HfZr$_2$Al$_4$C$_6$ (space group #166), (11$\bar{2}$0) surface / ML-RPBE / H adsorption energy (RPBE) -1.08 eV
LiFe$_4$N$_4$ (space group #11), (201) surface / ML-RPBE / H adsorption energy (RPBE) -0.57 eV
Pd$_8$ZnP$_2$ (space group #71), (123) surface / ML-RPBE / H adsorption energy (RPBE) -0.28 eV
Cu$_5$Si$_2$Hg$_{10}$Ir$_4$ (space group #160), (0001) surface / an ML model of the study of adsorption in HSE06 (starting from r2SCAN's structures) / ΔE_O* (HSE06) 2.40 eV
Y$_3$CoSi$_5$ (space group #43), (110) surface / an ML model of the study of adsorption in HSE06 (starting from r2SCAN's structures) / ΔE$_{ads}$(NH$_3$) at the HSE06 level -1.02 eV
Ir$_5$Pd$_3$ (space group #156), (0001) surface / ML-DFT-r2SCAN / r²SCAN adsorption energy of F 0.36 eV
YbCeIn8Rh2 (space group C2/m), (100) surface / ML-RPBE / adsorption energy of CO calculated with the RPBE functional -1.10 eV
FeP(BO$_3$)$_2$ (space group #148), (01$\bar{1}$$\bar{1}$) surface / ML-RPBE / C adsorption energy (RPBE) 4.33 eV
LiTi$_3$W$_3$SN$_4$ (space group #216), (111) surface / ML-RPBE / H adsorption energy (RPBE) -0.82 eV
FeCo$_2$Si$_{12}$Ru$_9$ (space group #63), (011) surface / ML-DFT-r2SCAN / r²SCAN adsorption energy of O -0.51 eV
Hf2Ti2N3 (space group C2/m), (310) surface / an ML model of the study of adsorption in HSE06 (starting from r2SCAN's structures) / ΔE_H* (HSE06) -0.91 eV
LiTa$_2$Nb$_2$O$_6$ (space group #123), (110) surface / ML-RPBE / adsorption energy of CH$_3$ calculated with the RPBE functional 0.22 eV
CeBi4Te3Pt3S4 (221) (space group Pm-3n, cubic) / ML-DFT-r2SCAN / r²SCAN adsorption energy of H$_2$O -0.81 eV
Hf4C3N (space group R-3m), (11-26) surface / an ML model of the study of adsorption in HSE06+D4 (starting from r2SCAN's structures) / ΔE$_{ads}$ of Cl (HSE06-D4) -2.04 eV
NiTh$_5$N$_4$ (space group #63), (011) surface / ML-RPBE / O adsorption energy (RPBE) -2.64 eV
Rh3PdGe2 (space group Pmc21), (010) surface / an ML model of the study of adsorption in HSE06 (starting from r2SCAN+rVV10's structures) / ΔE_S* (HSE06) -1.48 eV